Estimates, from a fitted model

For each compound: ML-estimated band gap E_g [eV]; ML-estimated Debye temperature Θ_D [kelvins]; ML-estimated bulk modulus K [GPa]; ML-estimated enthalpy of formation [eV/at.]
Ag7P6Rb3Se24Zr2, 1.83, 170, 25, -0.56
Cs1.85Rb0.15TeBr4I2, 1.79, 116, 14, -1.08
KPbCO3F, 4.37, 249, 39, -1.89
BiFeO5V, 1.64, 332, 68, -1.89
Pnma FK3MoO4, 4.61, 266, 28, -2.35
Ta2Pd0.9Zn0.1S6, 0.81, 236, 49, -0.92
Ca2Ge2In2O9, 4.26, 457, 120, -2.42
Cr3LiPbS6, 0.99, 299, 73, -0.92